Estimates, from a fitted model

For each compound: ML-estimated incompressibility [gigapascals]; ML-estimated hardness H [GPa]; ML-estimated elastic modulus E [gigapascals]; ML-estimated formation enthalpy [eV/atom]; ML-estimated room-temperature thermal conductivity [W/(m K)]
Ho2Si4P6C: 75 7.4 124 -0.64 3.66
LaNiMg5: 46.5 2.56 60 -0.16 20.5
Si<sub>0.25</sub>Ge<sub>0.75</sub>C: 200 24.9 368 0.02 138
HRh: 224 4.33 185 0.03 43.2
MgV<sub>4</sub>WO<sub>14</sub>: 63 5.3 84 -2.38 2.34
MgH<sub>2</sub>TeO<sub>5</sub>: 77 4.60 125 -1.63 3.80
GeTeO<sub>4</sub>: 40.0 4.78 67 -1.50 2.67
K2Te2O7: 69 3.42 100 -1.48 2.81
Pr<sub>0.15</sub>Y<sub>0.85</sub>H<sub>2.9</sub>: 75 5.9 123 -0.63 3.92
BaCaCo<sub>3</sub>F<sub>13</sub>: 41.2 2.94 58 -2.85 1.58
Al<sub>3</sub>Fe<sub>3</sub>Te<sub>3</sub>PbO<sub>20</sub>: 187 11.3 248 -1.88 6.4
Fe<sub>3</sub>SbO<sub>7</sub>: 197 9.4 226 -1.66 8.0
Sr<sub>3</sub>Ir<sub>4</sub>Sb<sub>4</sub>: 90 4.64 97 -0.64 6.5
Ca<sub>3</sub>In: 27.9 1.28 35.2 -0.35 6.4
CoH2: 145 4.54 173 0.03 24.9
In<sub>0.98</sub>Sb<sub>0.02</sub>: 41.0 0.312 19.1 -0.04 48.7
RuPb2Nd: 83 2.44 82 -0.39 8.7
Au0.1Ni0.9Sc2: 86 4.29 80 -0.42 2.30
Mn<sub>0.25</sub>Cu<sub>0.75</sub>O: 124 4.76 89 -1.12 5.3
Na<sub>24</sub>P<sub>136</sub> (space group #227): 22.5 2.81 33.5 -0.18 3.27
NaZnH<sub>5</sub>C<sub>2</sub>Ta<sub>2</sub>O<sub>6</sub>: 60 4.42 75 -1.50 1.41
Na<sub>5</sub>AgS<sub>12</sub>: 23.0 1.11 27.8 -0.63 1.03
CoRuCuGe: 198 4.51 182 -0.13 19.5
Zn<sub>0.2</sub>Ti<sub>4</sub>Ir<sub>1.8</sub>O: 241 10.4 229 -1.35 3.21
Ag6Ge5: 82 2.59 71 0.08 20.7
Eu<sub>2</sub>Tl<sub>1.9</sub>Cd<sub>0.1</sub>O<sub>7</sub>: 158 6.6 131 -2.12 2.63
V<sub>0.8</sub>Si<sub>0.2</sub>O<sub>2</sub> (space group #14): 116 9.8 153 -2.62 2.75
Cr<sub>0.9</sub>Co<sub>0.1</sub>SBr: 21.3 2.56 44.4 -0.92 2.99
BaMn<sub>2</sub>S<sub>3</sub>: 51 2.20 72 -1.56 1.45
Ca<sub>2</sub>MnO<sub>2</sub>Cu<sub>2</sub>S<sub>2</sub>: 81 3.42 106 -1.81 2.32
TaNbFe2O8 (space group P42/mnm): 206 8.4 223 -2.46 3.94
HoPdAu<sub>2</sub>: 125 2.55 110 -0.77 36.6